Machine-learned estimates follow: all values approximate what the named method would give, and none is a calculation or measurement. Some random noise has been added.

If ML-predicted HSE06 is used for a single Al interstitial held at the vacancy-dopant cluster N4V in Si, the resulting capture energy (drop in energy on adding one neutral interstitial to the neutral cluster) is 1.2 eV.
The neutral-state binding energy for a single N interstitial adjacent to a single Na atom replacing Ge in Ge, according to ML-predicted HSE06, is 2.1 eV.
For the neutral complex binding energy of the nearest-neighbour configuration of Cl at a site normally held by Ge and a substitutional H atom in Ge (Fd-3m), ML-predicted HSE06 yields 2.0 eV.
For Ag at a site normally held by Si directly beside the Sr-on-Si substitution in Si (Fd-3m), the neutral binding energy (referenced to the two isolated neutral defects, positive if pairing is favoured) at the ML-predicted HSE06 level of theory is 2.1 eV.
